Estimates, from a fitted model

# ML-estimated coefficient of thermal conductivity [W/m·K]; ML-estimated Young's modulus [gigapascals]
Ru0.25Fe0.75B 18.3 340
Rb3Al2As3 1.56 26.7
ordered GeSe0.25S0.75 1.46 51
monoclinic MnAg2MoSe4 (Pc, monoclinic) 1.00 31.6
cubic ordered Cd2Si0.25Sn0.75 (Fm-3m, cubic) 20.5 52
Yb0.02MgSi0.99Sn0.01N2O0.03 17.4 265
NaLaZr2O6 2.40 194
La2HfTiO7 1.47 214
tetraphosphorus triselenide 2.43 16.1
TlPS2 1.13 23.7
La2MgS4 1.51 81
Eu3HfGaSn4 3.71 77
CoPOs 10.2 286
Ti1.007S0.8Te1.2 4.58 53
Ba3PrRhO6 1.15 122
MgGePAs 9.7 77
Al3As2H14O15F3 1.92 73
Sr4Mg5Ge3P10 2.43 85
Mg2Sn0.8Si0.2 3.81 80
Dy9Ta3PtO23 1.39 201
Lu3Al4.75Ga0.25O12 7.5 277
ScNiSb0.9As0.1 6.0 156
SrMg(SiO3)2 4.24 160
LiCl0.9F0.1 2.61 54
NaSn0.71Zn1.29O4 3.67 104
CuMnS2 (I-42d) 5.5 47.9
Ag2ZnBr4 0.380 16.2
Sr4GdB3O10 1.53 100
ordered Cd0.5Hg0.5Te 1.27 38.0
Ca1.25Mn0.75GeSe4 1.13 47.6
Cs3AgTe2 0.60 14.9
PrNiSb 7.3 99